BaBiO₃ in P2₁/c, Bi/Ba site exchange, charge: 0
functional: ML-r²SCAN
total energy change on exchanging the positions of two nearby atoms: 1.4 eV

K₂PbCdSe₄ in I-42m, K/Pb site exchange, charge: 0
functional: ML-r²SCAN+rVV10
total energy change on exchanging the positions of two nearby atoms: 2.5 eV

CuAg11Zn in C2/m, Ag and Zn on each other's sites, charge: 0
functional: ML-r²SCAN
total energy change on exchanging the positions of two nearby atoms: -0.1 eV

Pd₂Ga₂Al in P-3m1, Pd/Al site exchange, charge: 0
functional: ML-r²SCAN
total energy change on exchanging the positions of two nearby atoms: 1.7 eV